# ML estimates for possibly hypothetical materials

We ran ML-r2SCAN+rVV10 on HgIn4P4O (space group Amm2) and found that its atomisation energy per atom including spin-orbit effects is 3.24 eV per atom.

When monoclinic Ni2Sc6Sb7N7 (space group Cm) is calculated with ML-DFT-r2SCAN, the atomisation energy per atom including spin-orbit effects is 4.87 eV per atom.

When Mg2Pd4InSn (space group P4/mmm) is calculated with ML-DFT-r2SCAN, the atomisation energy per atom including spin-orbit effects is 3.83 eV per atom.

We ran ML-DFT-r2SCAN on tetragonal Pd9AuSb2 (space group P4/mmm) and found that its atomisation energy per atom including spin-orbit effects is 4.10 eV per atom.

We ran ML-r2SCAN+rVV10 on Cu5Te8 (space group C2/m) and found that its atomisation energy per atom including spin-orbit effects is 2.96 eV per atom.

We ran ML-DFT-r2SCAN on GdV7Zn12Ni21 (space group Imm2) and found that its atomisation energy per atom including spin-orbit effects is 3.92 eV per atom.

We ran ML-DFT-r2SCAN on HfNi4B (space group P6/mmm) and found that its atomisation energy per atom including spin-orbit effects is 5.55 eV per atom.

When orthorhombic Pd2MoTi3 (space group Cmmm) is calculated with ML-DFT-r2SCAN, the atomisation energy per atom including spin-orbit effects is 5.11 eV per atom.

We ran ML-DFT-r2SCAN on Mg4Ir2Ga (space group R-3m) and found that its atomisation energy per atom including spin-orbit effects is 3.57 eV per atom.

When Ca3Au3Al8 (space group C2/m) is calculated with ML-DFT-r2SCAN, the atomisation energy per atom including spin-orbit effects is 3.78 eV per atom.

We ran ML-DFT-r2SCAN on hexagonal Ni6TaMg2 (space group P6/mmm) and found that its atomisation energy per atom including spin-orbit effects is 4.40 eV per atom.

When orthorhombic GaMnHf (space group Amm2) is calculated with ML-DFT-r2SCAN, the atomisation energy per atom including spin-orbit effects is 4.43 eV per atom.

We ran ML-DFT-r2SCAN on tetragonal Al2PdZr (space group P4/mmm) and found that its atomisation energy per atom including spin-orbit effects is 4.97 eV per atom.

When monoclinic Ga4Cu2Sr3 (space group C2/m) is calculated with ML-DFT-r2SCAN, the atomisation energy per atom including spin-orbit effects is 3.09 eV per atom.

We ran ML-DFT-r2SCAN on tetragonal InCo5Y4 (space group P4/mmm) and found that its atomisation energy per atom including spin-orbit effects is 4.24 eV per atom.

When orthorhombic Au3Ga4ScLa3 (space group Cmcm) is calculated with ML-DFT-r2SCAN, the atomisation energy per atom including spin-orbit effects is 4.21 eV per atom.